These calculated values have been blurred a little, so none is exact

HfO2 (Pca2_1), H in an interstitial position paired with the O vacancy
functional: approximate HSE06
complex binding energy (V_{O}^2- + H_{i}^- -> (V_{O}–H_{i})^3-, isolated defects minus complex): 0.78 eV

GaN, F atom occupying a N lattice site paired with an As atom occupying a N lattice site
functional: approximate HSE06
complex binding energy (As_{N}^0 + F_{N}^0 -> (As_{N}–F_{N})^0, isolated defects minus complex): 1.61 eV